BaZn2AlSn (I4mm, No. 107) / ML-r²SCAN / resistivity × MFP along the best axis: 16.6 ×10⁻¹⁶ Ω m²
ZrMoSr (Imma) / ML-r²SCAN / resistivity × MFP along the best axis: 13.2 ×10⁻¹⁶ Ω m²
Fe2Pt8Zn (C2/m) / ML-r²SCAN / resistivity × MFP along the best axis: 13.8 ×10⁻¹⁶ Ω m²
Y8Zn9Ga3Cu16 (P6/mmm, No. 191) / ML-r²SCAN / resistivity × MFP along the best axis: 13.5 ×10⁻¹⁶ Ω m²
WNi2Rh (Pnma, No. 62) / ML-r²SCAN / resistivity × MFP along the best axis: 12.4 ×10⁻¹⁶ Ω m²
Pd7In2Al (C2/c, No. 15) / ML-r²SCAN / resistivity × MFP along the best axis: 13.1 ×10⁻¹⁶ Ω m²
Ni31Si (I4/mmm, No. 139) / ML-r²SCAN / resistivity × MFP along the best axis: 7.3 ×10⁻¹⁶ Ω m²
Lu2Zr11C12 (R-3m) / ML-r²SCAN / resistivity × MFP along the best axis: 27.7 ×10⁻¹⁶ Ω m²
Nb3CGa3 (P21/m) / ML-r²SCAN / resistivity × MFP along the best axis: 19.4 ×10⁻¹⁶ Ω m²
Sn8HfBi2 (Immm) / ML-r²SCAN / resistivity × MFP along the best axis: 14.0 ×10⁻¹⁶ Ω m²
SrTb14Y (Amm2) / ML-r²SCAN / resistivity × MFP along the best axis: 26.0 ×10⁻¹⁶ Ω m²
YSe3 (Cmcm, No. 63) / ML-r²SCAN+rVV10 / resistivity × MFP along the best axis: 10.7 ×10⁻¹⁶ Ω m²